# Properties predicted by machine learning (not first-principles results)

Q: What does ML-r2SCAN with HSE06's shift give for a-LaScOxNy (La:Sc = 63:37, O:N = 95:5) (remark: a learned potential made the glass; this method failed a lab check)?
A: The estimated Tauc band gap is 3.93 eV.

Task: estimate the ML-r2SCAN with HSE06's shift result for amorphous Al60Mg22La18 oxynitride with 7% N (remark: a learned potential made the glass; this method failed a lab check).
Answer: estimated Tauc band gap 5.22 eV

Task: estimate the ML-r2SCAN with HSE06's shift result for a-La0.59Zr0.36Al0.05O1.68 (remark: a learned potential made the glass; this method failed a lab check).
Answer: estimated Tauc band gap 5.21 eV

Task: estimate the ML-r2SCAN with HSE06's shift result for a-Ge0.11Te0.55Se0.34 (remark: a learned potential made the glass; this method failed a lab check).
Answer: estimated Tauc band gap 0.78 eV

Q: What does ML-r2SCAN with HSE06's shift give for a-In0.43Ge0.2Te0.37 (remark: a learned potential made the glass; this method failed a lab check)?
A: The estimated Tauc band gap is 0.30 eV.

Task: estimate the ML-r2SCAN with HSE06's shift result for amorphous Pt55Al31Mg14 oxynitride with 29% N (remark: a learned potential made the glass; this method failed a lab check).
Answer: estimated Tauc band gap 3.21 eV

Task: estimate the ML-r2SCAN with HSE06's shift result for amorphous Al64Ni36 oxynitride with 50% N (remark: a learned potential made the glass; this method failed a lab check).
Answer: estimated Tauc band gap 3.39 eV

Q: What does ML-r2SCAN with HSE06's shift give for a-Si0.62Na0.22Al0.16O1.59 (remark: a learned potential made the glass; this method failed a lab check)?
A: The estimated Tauc band gap is 6.40 eV.

Q: What does ML-r2SCAN with HSE06's shift give for amorphous Zr52Ta24P24 oxide (remark: a learned potential made the glass; this method failed a lab check)?
A: The estimated Tauc band gap is 5.05 eV.

Q: What does ML-r2SCAN with HSE06's shift give for amorphous hafnium zirconium aluminum oxide (Zr/(Hf+Zr+Al) = 0.22, Al/(Hf+Zr+Al) = 0.16) (remark: a learned potential made the glass; this method failed a lab check)?
A: The estimated Tauc band gap is 5.36 eV.

Task: estimate the ML-r2SCAN with HSE06's shift result for amorphous Cu60Ti34Nb6 oxide (remark: a learned potential made the glass; this method failed a lab check).
Answer: estimated Tauc band gap 3.67 eV

Q: What does ML-r2SCAN with HSE06's shift give for amorphous Ba43Mg35B16La6 oxide (remark: a learned potential made the glass; this method failed a lab check)?
A: The estimated Tauc band gap is 4.56 eV.